Values estimated by a neural network for real and hypothetical materials (not first-principles results)

We ran an ML model of the study of adsorption in HSE06 (starting from r2SCAN's structures) on the (001) facet of Pd2InSi (palladium indium silicide) (Pmmn) and found that its ΔE_ads(CO) at the HSE06 level is -0.2 eV. We ran ML-RPBE on the (112) surface of Ce3Hf3Ni8 (Immm) and found that its RPBE ΔE_ads(*H) is -0.7 eV. We ran an ML model of the study of adsorption in HSE06 (starting from r2SCAN's structures) on the (210) facet of YIrGe (yttrium iridium germanide) (Pnma) and found that its ΔE_ads(CO) at the HSE06 level is -2.1 eV. We ran ML-r2SCAN on the (111) facet of Tb4Rh7As6 (terbium rhodium arsenide) (Im-3m) and found that its CO adsorption energy using the regularized-restored SCAN (r²SCAN) functional is -1.9 eV. When the (110) facet of Co2FeIn intermetallic (Fm-3m) is calculated with ML-RPBE, the RPBE ΔE_ads(*H) is -0.6 eV. When the (0001) facet of La2Y2Be intermetallic (R-3) is calculated with an ML model of the study of adsorption in HSE06+D4 (starting from r2SCAN's structures), the H adsorption energy (HSE06+D4) is -1.1 eV. When the (02-21) surface of CaHf4CN4 (R-3m) is calculated with ML-r2SCAN, the DFT-r2SCAN adsorption energy of atomic hydrogen is -0.6 eV. We ran ML-RPBE on the (10-10) surface of Zr3GeC2 (P63/mmc) and found that its RPBE ΔE_ads(*H) is -0.1 eV. When the (110) facet of Sc3GaO6 (scandium gallium oxide) (Cmc2_1) is calculated with ML-RPBE, the RPBE ΔE_ads(*H) is 1.2 eV. We ran ML-RPBE on the (110) facet of LiScRuTe (lithium scandium ruthenium telluride) (F-43m) and found that its ΔE_ads(OH) at the RPBE level is -1.5 eV. When the GeS6Si2 (100) surface (C2/c) is calculated with an ML model of the study of adsorption in HSE06 (starting from r2SCAN's structures), the F adsorption energy (HSE06) is 0.7 eV. When the (210) surface of La3Pd4Sn6 (Pnma) is calculated with ML-RPBE, the ΔE_ads(OOH) at the RPBE level is 2.3 eV.